# Predictions of a model fitted to DFT for known or invented materials (not calculations)

[ML-r2SCAN+U and HSE06] orthorhombic ordered Ba₀.₄Sr₀.₆CaFe₂O₅ (space group Pmmn): εs = 21.2